Output of a DFT surrogate for known or invented materials.

MgPdAu₄Sn (P4/mmm); ML-r2SCAN; universal anisotropy: 1.79
AuNbSe₄ (P6₃/mmc); ML-r2SCAN+rVV10; universal anisotropy: 6.7
DyYSb (P4/nmm); ML-r2SCAN+rVV10; universal anisotropy: 0.31
Rb₃LiMgCl₆ (R-3c); ML-r2SCAN+rVV10; universal anisotropy: 0.149
La2Rh3AuGe4 (P-4m2); ML-r2SCAN; universal anisotropy: 2.39
Ba2Ge2AlF11 (P32); ML-r2SCAN; universal anisotropy: 0.58
NiPt₃Ge₄Te₄ (R3); ML-r2SCAN+rVV10; universal anisotropy: 0.183
Rb₆LiAlZn₅Cr₃S₁₆ (R3m); ML-r2SCAN; universal anisotropy: 0.54
Sc12Te2As3Se4S3 (Cmmm); ML-r2SCAN; universal anisotropy: 0.59
Zr₅Ga₅Pt₁₈Au₁₂ (P4/mmm); ML-r2SCAN; universal anisotropy: 0.50
BaPb3S4 (Pm); ML-r2SCAN+rVV10; universal anisotropy: 1.13
Zr₈Si₂Te₅Se₅ (C2/m); ML-r2SCAN+rVV10; universal anisotropy: 0.54
CaPd₆Sb (P4/mmm); ML-r2SCAN; universal anisotropy: 0.63
La2Al2In (Cmmm); ML-r2SCAN; universal anisotropy: 0.91
Ca2ZnWN4 (Pmn21); ML-r2SCAN; universal anisotropy: 1.86
CaMoN₃ (C2/m); ML-r2SCAN; universal anisotropy: 1.36
Na₂Au₃Ag₄Ta₂ (Cmmm); ML-r2SCAN; universal anisotropy: 1.40
BeIn₂TeS₃ (P1); ML-r2SCAN+rVV10; universal anisotropy: 1.15
Y₃GaO (P6₃/mmc); ML-r2SCAN; universal anisotropy: 0.30
Sc₇Zn (Fm-3m); ML-r2SCAN; universal anisotropy: 1.81
Zr₃Nb₂SnC₃ (P6₃/mmc); ML-r2SCAN; universal anisotropy: 0.074
ZrTa₄CrSbC₃ (C222); ML-r2SCAN; universal anisotropy: 0.277
Ti₄Co₃Pd (R-3m); ML-r2SCAN; universal anisotropy: 0.138
Y2WNiSi2C (P31m); ML-r2SCAN; universal anisotropy: 0.39
CoSn4S8 (R-3m); ML-r2SCAN; universal anisotropy: 0.54
Sc₃Pt₂Si₄ (C2/m); ML-r2SCAN; universal anisotropy: 0.54
IrOF (C2); ML-r2SCAN+rVV10; universal anisotropy: 4.1
HfPtC (P4₂/mmc); ML-r2SCAN; universal anisotropy: 1.55
Nb₂AsPO₁₀ (P222₁); ML-r2SCAN; universal anisotropy: 0.96
Zr₆PdPt₅ (Immm); ML-r2SCAN; universal anisotropy: 1.33
Sm₂NiTi₄Ge₂ (I4/mmm); ML-r2SCAN; universal anisotropy: 0.37
AgCu₂SiSe₄ (I-42m); ML-r2SCAN; universal anisotropy: 1.04